Surrogate-model predictions

Q: What does surrogate HSE06 give for a nearest-neighbor pair of a Be interstitial and Ca substituting for B in bulk hexagonal BN?
A: The charge-conserving binding energy for Ca_B(-1) + Be_i(+2) → Ca_B–Be_i(+1) is 4.37 eV.

Task: estimate the ML-estimated HSE06 result for a complex of Ga replacing a Si atom and an extra, interstitial Fe atom in low quartz (SiO2) (remark: shallow levels aren't counted).
Answer: +1/0 ionization level above the VBM 3 eV